About these data: all values are estimated by a machine-learned model of the named method and are neither calculated nor measured. Some random noise has been added.

Applied to a layer of Cu(111) on a substrate of paratellurite-type TeO2(101) with an amount of S equivalent to 0.62 ML sandwiched between them (remark: not checked against measurements), ML-r2SCAN gives the work of separation (relaxed, with the impurity staying on whichever surface gives the lower energy) as 0.1 J/m².
The ML-r2SCAN prediction for the work of separation (relaxed separated slabs minus the joined interface, per unit area, with the impurity on its preferred side) of the Sb(0001)/C-ended W2C(110) (ζ-Fe2N structure) interface with 4.2 atoms of Cr per square nanometre (remark: not checked against measurements) is 1.1 J/m2.
The ML-r2SCAN data give the dopant segregation energy (positive if the dopant prefers the semiconductor interior to every interface site) for substitutional Si on the Ge site placed at the amorphous Ho0.7Si0.3O1.41N0.16-on-Ge(001) interface (remark: an idealized interface; a learned potential made the glass) as -1.7 eV.
Here the neutral binding energy (referenced to the two isolated neutral defects, positive if pairing is favoured) for germanium with Ru at a site normally held by Ge sitting right next to Zr at an interstitial site is given by ML-HSE06 as 2.0 eV.
Evaluating the segregation energy (negative when the best interface site is more stable than a site inside the semiconductor) for substitutional Be on the Si site at the boundary between Si(001) and a film of WSi2 (MoSi2 type) (remark: an idealized interface) with ML-r2SCAN gives -1.6 eV.
System: an extra Sc atom between lattice sites adjacent to an interstitial Ni atom in bixbyite Y2O3; functional: ML-HSE06; pair stabilization energy (energy saved by combining two neutral defects into a neutral complex): about 0.7 eV.
The ML-HSE06 functional places the pair binding energy (neutral charge states, negative if unbound) for one Pd atom in place of a host Si atom next to substitutional Sb on the Si site in SiGe (F-43m) at 1.73 eV.
For the segregation energy per atom (most stable interface position minus a position inside the semiconductor) of the RhGe/Si(001) interface with an interstitial Ru atom (remark: an idealized interface), ML-r2SCAN yields -2.1 eV.
With ML-HSE06, the pairwise binding energy for P on the N sublattice and one Hf atom in place of a host Ga atom on neighbouring sites in GaN (remark: all defects neutral) is 0.1 eV.
Using ML-HSE06, we find that the interstitial trapping energy for Zr at an interstitial site added to the vacancy-dopant cluster S4V in Si (remark: all defects neutral) is about 1.9 eV.
With the ML-r2SCAN functional, the dopant segregation energy (positive if the dopant prefers the semiconductor interior to every interface site) for the La3In/Si(001) interface with a substitutional P atom (remark: an idealized interface) works out to about -1.4 eV.
At the ML-HSE06 level, the binding energy (drop in energy from two distant neutral defects to one neutral pair) for a vacant Ga site next to Hf at a site normally held by Ga in InGaAs2 (P-4m2) is 1.01 eV.
